Estimated by a model fitted to DFT

At the ML-predicted r2SCAN level, migration of interstitial Mo in AlN (P63mc) (wurtzite, charge +3) shows a migration enthalpy of 2.15 eV.
According to ML-estimated HSE06, Co interstitial [+2] in CdTe (zinc-blende) has a migration enthalpy of 0.53 eV.
At the ML-predicted r2SCAN level, the interstitial Lu atom in charge state +3 in Ga2O3 (β-phase) shows a hopping barrier for long-range diffusion of 1.24 eV.
At the ML-estimated r2SCAN level, Pt on C moving with a neighbouring V_C in TiC (Fm-3m) (rock-salt) shows a migration energy of 4.78 eV.
According to ML-predicted HSE06, the interstitial Si atom [-1] in AlAs (zinc-blende) has a diffusion barrier of 1 eV.
According to ML-estimated r2SCAN, interstitial W atoms [0] in Al2O3 (corundum) has a migration enthalpy of 2.57 eV.
At the ML-predicted r2SCAN level, the +1 state of Ni_i in MoS2 (P63/mmc) (bulk 2H) shows a migration enthalpy of 0.64 eV.
According to ML-estimated r2SCAN, the Te interstitial [+2] in HfO2 (polar orthorhombic) has a hopping barrier for long-range diffusion of 1.62 eV.
At the surrogate r2SCAN level, Li(Al) diffusing via V(Al) in fcc Al shows an energy barrier for diffusion (excluding formation) of 0.73 eV.
According to estimated HSE06, Ge migration by the vacancy mechanism in MgO (Fm-3m) (rock-salt, on Mg's site, paired with a vacancy of Mg, charge 0) has a diffusion barrier of 2.64 eV.
At the ML-estimated r2SCAN level, Ge on Be moving with a neighbouring V_Be with charge 0 in BeO (P63mc) (wurtzite) shows a migration barrier of 2.31 eV.
At the ML-estimated r2SCAN level, N-site Mn with an adjacent N vacancy in TaN (P-6m2) (WC-type) shows a migration energy of 4.76 eV.
At the estimated HSE06 level, the Ti_Si–V_Si complex with charge -2 in SiC (P63mc) (4H) shows a migration barrier of 3.82 eV.
According to ML-predicted HSE06, vacancy-mediated Cl_O (V_O partner) [+1] in bixbyite In2O3 has a migration energy of 2.62 eV.
According to ML-estimated DFT-r2SCAN, interstitial vanadium diffusion in rhombohedral YOF (2+ charge state) has a migration barrier of 1.9 eV.
According to surrogate HSE06, Be migration by the interstitial mechanism in SnO (P4/nmm) (tetragonal, charge 0) has a long-range migration barrier of 0.84 eV.
According to surrogate r2SCAN, Ta_int carrying total charge +5 in CaF2 (fluorite-type) has a migration barrier of 3.51 eV.
At the surrogate r2SCAN level, the Y_Ga–V_Ga complex carrying total charge -3 in GaP (zinc-blende) shows a migration energy of 2.34 eV.
According to ML-predicted r2SCAN, the -2 state of the O_Ge-V_Ge pair in Ge (Fd-3m) (diamond-cubic) has an energy barrier for diffusion (excluding formation) of 1.19 eV.
According to ML-predicted r2SCAN, interstitial Be diffusion in BAs (F-43m) (zinc-blende, charge 0) has a migration barrier of 1.14 eV.
According to surrogate r2SCAN, interstitial As atoms with charge -1 in TiO2 (P42/mnm) (rutile) has a hopping barrier for long-range diffusion of 0.96 eV.
According to estimated r2SCAN, Ti_i^+2 in C (Fd-3m) (diamond-cubic) has a migration energy of 2.34 eV.
At the ML-estimated r2SCAN level, Ru(i) in charge state 0 in LiTaO3 (rhombohedral) shows a migration energy of 1.33 eV.
At the surrogate HSE06 level, interstitial Mn diffusion in GaN (P63mc) (wurtzite, charge +3) shows a long-range migration barrier of 1.37 eV.
According to estimated HSE06, migration of interstitial Pt in Si (Fd-3m) (diamond-cubic, charge +1) has a long-range migration barrier of 0.36 eV.
At the surrogate r2SCAN level, vacancy-mediated Cl_Nb (V_Nb partner) in Nb (bcc) shows a hopping barrier for long-range diffusion of 1.15 eV.
According to surrogate HSE06, interstitially diffusing Mn in the +1 charge state in zinc-blende ZnSe has a migration energy of 0.46 eV.
According to ML-r2SCAN, Cl(i) [+1] in Y2O3 (bixbyite) has a migration enthalpy of 1.63 eV.
According to ML-predicted r2SCAN, migration of interstitial hydrogen in NiSi (Pnma) (orthorhombic) has a kinetic barrier to long-range diffusion of 0.53 eV.
At the surrogate r2SCAN level, interstitial Br [+1] in bulk 2H-WSe2 shows an energy barrier for diffusion (excluding formation) of 0.85 eV.
At the surrogate r2SCAN level, the +3 state of interstitially diffusing Au in ZrO2 (P42/nmc) (tetragonal) shows a hopping barrier for long-range diffusion of 2.26 eV.
According to ML-predicted HSE06, interstitially diffusing Zr [0] in WS2 (P63/mmc) (bulk 2H) has an energy barrier for diffusion (excluding formation) of 1.61 eV.